Estimates for ideal, clean interfaces

Within ML-estimated r²SCAN+rVV10, Tl$_{2}$O(0001)/OsP$_{2}$(010) is found to have a work of separation of 0.65 J/m².
Within ML-estimated r²SCAN+rVV10, CuAl$_{2}$(211)/SiC(100) [F$\bar{4}$3m] (remark: this method failed a lab check: work of separation) is found to have a work of separation of 4.18 J/m².